ML estimates for possibly hypothetical materials (not simulated directly)

compound	symmetry	case	theory	remark	result
HfRhAl(013) surface	Pnma	-	ML-DFT (PBEsol)	-	vacuum work function 4.20 eV
YOF	P4/nmm	substitutional Zr impurity at the Y site (ZrY)	ML-r²SCAN with HSE06 band edges	further charges may be stable	(0/+1) donor level above the valence band 5.14 eV
Sr2SnMoO6	P21/c	-	ML-DFT (r2SCAN)	-	hole effective mass mh* 5.9 mₑ
LaF3	Pnma	-	ML-DFT (r2SCAN)	-	hole effective mass mh* 5.4 mₑ
Mo3RuZn4	Pm	-	ML-DFT (r2SCAN)	-	shear modulus 73 GPa
CrAgIn2	P4mm	-	ML-DFT (r2SCAN)	-	predicted energy gap 0.00 eV
Ho(10-10)/4H SiC(11-20) Schottky contact	-	-	ML-r²SCAN+rVV10 with HSE06 band edges	this method failed a lab check; 4f levels left out	n-type barrier height 1.82 eV
amorphous Ti63Ba37 oxide	-	-	ML-DFT (r2SCAN)	a learned potential made the glass	static dielectric constant ε0 18.3
β-Ga0.5Al1.5O3/β-Al0.25In0.25Ga1.5O3, pseudomorphic on β-Al0.5In0.25Ga1.25O3(−201)	-	-	an ML model of a dielectric-dependent hybrid with spin–orbit coupling	this method failed a lab check	valence band offset Ev(first layer) − Ev(second layer) -0.45 eV
Ta3RuN(111) surface	Cmcm	-	ML-DFT (r2SCAN)	-	surface energy 2.63 J m-2
LaIr2Ge(0001) surface	P63/mmc	-	ML-r²SCAN+rVV10	-	vacuum work function 2.20 eV
Ag2ZnSiSe4	I-4	substitutional Er impurity at the Zn site (ErZn)	ML-DD-RSH-CAM	further charges may be stable; 4f levels left out	(0/+1) donor level above the valence band 2.37 eV